1. SbSm5Zn2 (I4/mcm): ML-r²SCAN elastic constant (C13) 45 GPa
2. Al3B9Nb4O28 (Cm): ML-r2SCAN+SOC conduction spin splitting coefficient α 0.041 eV Å
3. Ti13W2O32 (C2), Cl on O's site: ML-HSE06 (remark: further charges may be stable) transition level below conduction band (0/-1) 0.1 eV
4. TlSi52Bi (R3m): ML-r2SCANh volume 21 Å³ per atom
5. FeIrNi6 (Fm-3m): ML-r²SCAN interband ε2 (0.5 eV) 67
6. Ag4LaTi2 (R3m): ML-r²SCAN least unscreened plasma energy over polarisations 2.0 eV
7. O2Se3Y5 (P-42m): ML-r²SCAN universal anisotropy index 0.6
8. Ce3MgS6 (Cmc21): ML-r²SCAN magnetisation 0.09 T